At the ML-HSE06+SOC level, the GaAsP (P content 6.25%)/Al0.375Ga0.625As0.9375P0.0625 heterojunction, pseudomorphic on InP(001) (remark: this method failed a lab check) shows an electron barrier from GaAs0.9375P0.0625 into Al0.375Ga0.625As0.9375P0.0625 of 0.34 eV.
At the ML-HSE06+SOC level, the CdTe/ZnMgTe (Zn content 6.25%) heterojunction, pseudomorphic on Cd0.5Mg0.5Te(001) (remark: this method failed a lab check) shows an electron barrier from CdTe into Zn0.0625Mg0.9375Te of 0.93 eV.
At the ML-HSE06+SOC level, the HgMgS (Hg content 6.25%)/ZnSe heterojunction, pseudomorphic on Si0.03Ge0.97(110) (remark: this method failed a lab check) shows an electron barrier from Hg0.0625Mg0.9375S into ZnSe of -0.18 eV.
At the ML-HSE06+SOC level, In0.25Al0.0625Ga0.6875As/GaAs0.3125P0.6875 on In0.25Al0.75As(001) (remark: this method failed a lab check) shows an electron barrier from In0.25Al0.0625Ga0.6875As into GaAs0.3125P0.6875 of 0.32 eV.
According to ML-HSE06+SOC, the MgSeTe (Te content 81.25%)/MgTe heterojunction, pseudomorphic on MgS0.125Se0.0625Te0.8125(001) (remark: this method failed a lab check) has an electron barrier from MgSe0.1875Te0.8125 into MgTe of 0.21 eV.
According to ML-HSE06+SOC, the InAsSb (Sb content 50%)/InGaSb (In content 75%) heterojunction, pseudomorphic on In0.6Ga0.4As(001) (remark: this method failed a lab check) has an electron barrier from InAs0.5Sb0.5 into In0.75Ga0.25Sb of 0.37 eV.
According to ML-HSE06+SOC, the InAlP (In content 75%)/In0.4375Ga0.5625As0.5Sb0.5 heterojunction, pseudomorphic on GaSb(001) (remark: this method failed a lab check) has an electron barrier from In0.75Al0.25P into In0.4375Ga0.5625As0.5Sb0.5 of -0.33 eV.
According to ML-HSE06+SOC, the Si0.40625Ge0.5Sn0.09375/GeSn (Sn content 6.25%) heterojunction, pseudomorphic on Si(001) (remark: this method failed a lab check) has an electron barrier from Si0.40625Ge0.5Sn0.09375 into Ge0.9375Sn0.0625 of 0.16 eV.
At the ML-HSE06+SOC level, the InGaAs (In content 56.25%)/InAlP (In content 25%) heterojunction, pseudomorphic on InP(001) (remark: this method failed a lab check) shows an electron barrier from In0.5625Ga0.4375As into In0.25Al0.75P of 0.48 eV.
According to ML-HSE06+SOC, the CdSeTe (Te content 50%)/CdMgTe (Cd content 93.75%) heterojunction, pseudomorphic on Hg0.4375Mg0.5625Te(110) (remark: this method failed a lab check) has an electron barrier from CdSe0.5Te0.5 into Cd0.9375Mg0.0625Te of 0.56 eV.
According to ML-HSE06+SOC, Hg0.625Mg0.375Se0.125Te0.875/Hg0.6875Cd0.3125S0.0625Te0.9375 on CdTe(001) (remark: this method failed a lab check) has an electron barrier from Hg0.625Mg0.375Se0.125Te0.875 into Hg0.6875Cd0.3125S0.0625Te0.9375 of -0.38 eV.
At the ML-HSE06+SOC level, In0.3125Ga0.6875Sb/In0.25Al0.375Ga0.375Sb on AlAs0.25Sb0.75(001) (remark: this method failed a lab check) shows an electron barrier from In0.3125Ga0.6875Sb into In0.25Al0.375Ga0.375Sb of 0.35 eV.
According to ML-HSE06+SOC, the In0.625Ga0.375As0.25P0.75/AlGaSb (Al content 6.25%) heterojunction, pseudomorphic on GaSb(110) (remark: this method failed a lab check) has an electron barrier from In0.625Ga0.375As0.25P0.75 into Al0.0625Ga0.9375Sb of 0.84 eV.
At the ML-HSE06+SOC level, the In0.5625Al0.0625Ga0.375As/InAlAs (In content 50%) heterojunction, pseudomorphic on InP(110) (remark: this method failed a lab check) shows an electron barrier from In0.5625Al0.0625Ga0.375As into In0.5Al0.5As of 0.47 eV.
According to ML-HSE06+SOC, the GaAsSb (Sb content 68.75%)/In0.375Al0.5Ga0.125As heterojunction, pseudomorphic on InP(110) (remark: this method failed a lab check) has an electron barrier from GaAs0.3125Sb0.6875 into In0.375Al0.5Ga0.125As of -0.17 eV.
According to ML-HSE06+SOC, the MgSe/Al0.9375Ga0.0625As0.5625Sb0.4375 heterojunction, pseudomorphic on InP(001) (remark: this method failed a lab check) has an electron barrier from MgSe into Al0.9375Ga0.0625As0.5625Sb0.4375 of 0.07 eV.
According to ML-HSE06+SOC, the GaAsP (P content 6.25%)/GaAs heterojunction, pseudomorphic on AlAs(001) (remark: this method failed a lab check) has an electron barrier from GaAs0.9375P0.0625 into GaAs of -0.03 eV.
At the ML-HSE06+SOC level, the In0.125Ga0.875As0.9375P0.0625/In0.1875Al0.625Ga0.1875As heterojunction, pseudomorphic on Si0.65625Ge0.34375(001) (remark: this method failed a lab check) shows an electron barrier from In0.125Ga0.875As0.9375P0.0625 into In0.1875Al0.625Ga0.1875As of 0.18 eV.
According to ML-HSE06+SOC, In0.375Ga0.625As0.0625Sb0.9375/In0.0625Al0.9375P0.0625Sb0.9375 on GaSb(001) (remark: this method failed a lab check) has an electron barrier from In0.375Ga0.625As0.0625Sb0.9375 into In0.0625Al0.9375P0.0625Sb0.9375 of 0.62 eV.
At the ML-HSE06+SOC level, In0.25Ga0.75As0.4375P0.5625/Zn0.5625Cd0.1875Mg0.25S0.3125Se0.6875 on GaAs(001) (remark: this method failed a lab check) shows an electron barrier from In0.25Ga0.75As0.4375P0.5625 into Zn0.5625Cd0.1875Mg0.25S0.3125Se0.6875 of -0.05 eV.
At the ML-HSE06+SOC level, the In0.5625Al0.3125Ga0.125As/Al0.8125Ga0.1875As0.3125Sb0.6875 heterojunction, pseudomorphic on InP(001) (remark: this method failed a lab check) shows an electron barrier from In0.5625Al0.3125Ga0.125As into Al0.8125Ga0.1875As0.3125Sb0.6875 of 0.68 eV.
According to ML-HSE06+SOC, Al0.75Ga0.25N/In0.25Al0.75N on GaN(10−10) (remark: this method failed a lab check) has an electron barrier from Al0.75Ga0.25N into In0.25Al0.75N of -0.75 eV.
According to ML-HSE06+SOC, the SiGe (Ge content 15.625%)/Ge heterojunction, pseudomorphic on Si0.25Ge0.75(110) (remark: this method failed a lab check) has an electron barrier from Si0.84375Ge0.15625 into Ge of 0.36 eV.
At the ML-HSE06+SOC level, the AlGaP (Al content 62.5%)/Si heterojunction, pseudomorphic on AlP(001) (remark: this method failed a lab check) shows an electron barrier from Al0.625Ga0.375P into Si of -0.22 eV.